Estimated by a model fitted to DFT

P-3m1 SiTe2(0001) on Fm-3m Au(110) was studied in ML-estimated r2SCAN+rVV10, where its work of separation (WoS) equals 1.08 J m⁻².
Within ML-estimated r2SCAN+rVV10, F-43m ZnSe(110) deposited on Fm-3m PbTe(110) is found to have a work of separation (WoS) of 0.36 J m⁻².
Within ML-estimated r2SCAN+rVV10, P3_121 GeO2(10-11) deposited on P4/mbm RbAlF4(001) is found to have a work of separation (WoS) of 0.19 J m⁻².
Within ML-estimated r2SCAN+rVV10, I4_1md NbP(001) deposited on Fm-3m KBr(110) (remark: this method failed a lab check: work of separation) is found to have a work of separation (WoS) of 0.73 J m⁻².
Fd-3m TiW(100) [bcc (100)] deposited on P4_2/mnm CoGa3(100) was studied in ML-estimated r2SCAN+rVV10, where its work of separation (WoS) equals 3.95 J m⁻².
P6_3/mmc TiSe(10-10) deposited on C2/m TaSb2(001) was studied in ML-estimated r2SCAN+rVV10, where its work of separation (WoS) equals 1.74 J m⁻².
Within ML-estimated r2SCAN+rVV10, Cmcm Zr3AlN(010) deposited on P4_2/mnm Ti2N(110) is found to have a work of separation (WoS) of 3.58 J m⁻².
Within ML-estimated r2SCAN+rVV10, Fm-3m ScSb(100) deposited on P6_3/mmc Mg(10-10) is found to have a work of separation (WoS) of 1.01 J m⁻².
Within ML-estimated r2SCAN+rVV10, Pm-3m NbIr3(110) deposited on R-3m MgAl2Se4(0001) (remark: this method failed a lab check: work of separation) is found to have a work of separation (WoS) of 1.42 J m⁻².
Within ML-estimated r2SCAN+rVV10, Fm-3m Al(111) deposited on Pm-3m LaB6(111) is found to have a work of separation (WoS) of 1.32 J m⁻².
Fd-3m ZrMo2(100) on Fm-3m Na2O(110) was studied in ML-estimated r2SCAN+rVV10 (remark: this method failed a lab check: work of separation), where its work of separation (WoS) equals 2.09 J m⁻².
a film of Fe(110) on MoO3(100) (molybdite structure) was studied in ML-estimated r2SCAN+rVV10 (remark: this method failed a lab check: a work of adhesion's change between two substrates), where its interfacial cleavage energy equals 1.68 J m⁻².
Within ML-estimated r2SCAN+rVV10, F-43m SiC(111)A deposited on P-3m1 Nd2O3(0001) is found to have a work of separation (WoS) of 2.4 J m⁻².
Au(001) on HfC(110) (rock salt structure) was studied in ML-estimated r2SCAN+rVV10 (remark: this method has passed no lab check, and failed one on pairs that react), where its interfacial cleavage energy equals 3.14 J m⁻².
Fm-3m CoSi2(111) deposited on I4_1/a CaMoO4(101) was studied in ML-estimated r2SCAN+rVV10 (remark: this method failed a lab check: work of separation), where its work of separation (WoS) equals 0.82 J m⁻².
Within ML-estimated r2SCAN+rVV10, I4/mmm Pa(101) deposited on Fddd RuAl2(101) (remark: this method failed a lab check: work of separation) is found to have a work of separation (WoS) of 3.57 J m⁻².